# Learned estimates of DFT results for real and hypothetical materials (not calculations)

We ran ML-r2SCAN+rVV10 on Ga3S7 [R-3m, No. 166] and found that its worst-axis ρ_0λ is 155 ×10⁻¹⁶ Ω m².
When Sc5Ag2 [C2/m, No. 12] is calculated with ML-r²SCAN, the lightness in the CIE L*a*b* color space is 76.6.